ML-r²SCAN+rVV10 with HSE06 band edges predicts that F-43m ZnS(110) on Fd-3m Ge(110), fit 2 has a valence offset (film less substrate) of -2.2 eV.

ML-r2SCAN meta-GGA predicts that FeZr on amorphous HfO2 with 4.5 O/nm² between them (remark: a learned potential made the glass) has a unrelaxed work of separation of 3.5 J/m².

ML-HSE06 hybrid DFT predicts that a (100) slab of NbVIn$_{2}$O$_{8}$ in #58 (from the bulk band edges) has an ionization potential of 8.6 eV.

ML-r2SCAN meta-GGA predicts that LaNi$_{6}$Pb$_{4}$ in #187 has a predicted band gap of 0.0 eV.

ML-HSE06 hybrid DFT predicts that manganese on the aluminum site in kappa-Al$_{2}$O$_{3}$ (remark: further charges may be stable) has a transition level above valence band (+1/0) of 2.0 eV.

ML-r²SCAN, quasi-harmonic to first order gives Zr3Ir6Al2 in Im-3m a mean linear thermal expansion at 300 K by r2SCAN of 7 10⁻⁶/K.

ML-r²SCAN+rVV10 predicts that a (0001) slab of Bi$_{5}$Te$_{3}$ in #193 has a surface energy of 0.2 J/m2.

ML-r2SCAN meta-GGA predicts that a ScCu/AlGaSb$_{2}$(110) Schottky junction has an interface energy of -0.4 J/m².

ML-r²SCAN+rVV10 predicts that Mg$_{2}$BeTeSe$_{2}$ in #156 (temperature: 300) has a mean lattice thermal conductivity with one isotope of each element at 300 K by the Boltzmann equation in r2SCAN of 21 W/(m K).

ML-r2SCAN meta-GGA predicts that Na$_{2}$Pt$_{3}$O$_{8}$ in #12 (remark: without LO-TO splitting) has a highest zone-center phonon of 650 cm-1.

ML-r2SCAN meta-GGA predicts that a (01$\bar{1}$1) slab of Hf$_{4}$Zr$_{2}$Ag$_{3}$H$_{9}$ in #164 has a work function of 3.9 eV.

ML-r²SCAN+rVV10 gives a bilayer of Zr$_{2}$NiSe$_{4}$ (remark: this method failed a lab check) a work of separation of 0.35 J/m².

ML-r2SCAN meta-GGA predicts that MgScRe$_{2}$Ir$_{12}$ in #6 has a formation energy of -0.4 eV/atom.

ML-r2SCAN meta-GGA gives Ag on AlN(0001) an interface energy of 2.2 J/m².

ML-r2SCAN meta-GGA predicts that amorphous Si49Mg39B12 oxynitride with 23% N (remark: a learned potential made the glass) has a static dielectric constant of 7.3.

ML-r²SCAN+U gives Sr$_{2}$MoO$_{3}$F in #59 an electron effective mass of 0.6 m_e.

ML-r²SCAN with HSE06 band edges predicts that a MoNi$_{3}$/diamond(001) Schottky junction (remark: this method failed a lab check) has an electron barrier of 4.4 eV.

ML-r2SCAN meta-GGA predicts that Cd$_{3}$Al$_{2}$Si$_{2}$As$_{2}$P$_{2}$S$_{4}$ in #3 has a formation energy of -0.6 eV/atom.

ML-r2SCAN meta-GGA predicts that amorphous S-Ge-In (17 at.% Ge and 17 at.% In, balance S) (remark: a learned potential made the glass) has a static dielectric constant of 10.

an ML model of the study of a defect (r²SCAN, against HSE06's band edges, with one trapped carrier's self-interaction removed) gives an iron interstitial in Fe$_{2}$MnO$_{4}$ in #74 (remark: further charges may be stable) a defect's formation energy in mid-gap, under the growth that favours it of 2.3 eV.

ML-r²SCAN+rVV10 gives Fd$\bar{3}$m Si(110) with a P$\bar{6}$2m CaP(10$\bar{1}$0) overlayer (remark: this method failed a lab check) a work of separation of 2.0 J/m².

ML-HSE06 + spin-orbit coupling predicts that the interface of AlAsP (P fraction 0.125) with GaAsP (P fraction 0.5625), strained to AlAs$_{0.625}$P$_{0.375}$ (001) (remark: this method failed a lab check) has a hole barrier from the first layer into the second of -0.4 eV.

ML-r²SCAN+rVV10 with HSE06 band edges predicts that nitrogen on the selenium site in AlSiSe$_{3}$ in #162 (remark: further charges may be stable) has a transition level above valence band (0/-1) of 0.7 eV.

ML-r²SCAN+U predicts that La$_{4}$V$_{2}$As$_{3}$O$_{14}$ in #57 has a hole mass of 17 m_e.